Approximate values: calculated results with some random noise added.

Modelling Lu on Hf's site next to a vacancy of O in monoclinic HfO2 (P21/c) with approximate r²SCAN, one finds that the lowest energy found relative to the nearest pair (charge +1, 4.52 Å apart) is about 0.29 eV.
The predicted migration barrier (in all three dimensions) for B migration by the interstitial mechanism in Nb (Im-3m, bcc), using approximate r²SCAN, is 0.9 eV.
When a pair made of hydrogen in an interstitial position and a sodium-for-calcium substitution in fluorite CaF₂ is treated with approximate HSE06, the binding energy (positive if they attract) (between neutral defects) is 6.4 eV.
The approximate r2SCAN+rVV10 with HSE06 band edges functional places the hole barrier for monolayer InSe on ZrC(100) (remark: this method failed a lab check: a barrier's change between two contacts, against spectra) at 1.98 eV.
At the approximate r²SCAN level, the lowest energy found relative to the nearest pair (charge -3, 4.24 Å apart) for C on O's site next to In on Hf's site in monoclinic HfO2 (P21/c) is -0.01 eV.
For reference, the approximate r²SCAN free energy of segregation to grain boundaries for Au solute in Ir at 800 K is about -0.36 eV.
Property: hole barrier from the lower sheet into the upper; system: GaGeTe on SnS (remark: this method failed a lab check: barrier for holes); approximate r2SCAN+rVV10 with HSE06 band edges value: about 0.8 eV.
Property: top of the highest hop in which the guest moves; system: silicon-vacancy-assisted migration of silicon-site oxygen in 4H-SiC (P6₃mc, no. 186, charge state 0, unpaired electrons: 2) (remark: In r2SCAN the search met a form with two or more host atoms on other elements' sites, 5.6 eV under the path's top; The r2SCAN search in 96 sites also met a path whose top is at only about 6.6 eV; If the spin changes on the way, to 0 unpaired electrons, the barrier in r2SCAN could be as low as 5.44 eV; If the spin changes on the way, to 0 unpaired electrons, the barrier in HSE06 could be as low as 5.82 eV, or lower if opposite spins part; In r2SCAN, in the smaller cell, this record's own spin lies at only 6.23 eV at the highest saddle of the path with 0 unpaired electrons); approximate r²SCAN value: 7.1 eV.
For the hexagonal Hf₂S (0001)/tetragonal CuPN₂ (100) contact (remark: this method failed a lab check: a barrier's change between two metals on one substrate), the electron barrier expected from approximate r2SCAN+rVV10 with HSE06 band edges is 1.55 eV.
Using approximate r²SCAN, we find that the lowest energy found relative to the nearest pair (charge +2, 3.92 Å apart) for a pair made of an oxygen vacancy and a zirconium-for-hafnium substitution in monoclinic HfO₂ is about 0.15 eV.
In the approximate HSE06 description of interstitial phosphorus diffusion in bulk 2H-WSe₂ (P6₃/mmc, no. 194, charge state 0, unpaired electrons: 1), the migration barrier (within the (0 0 1) plane) is about 2.15 eV.
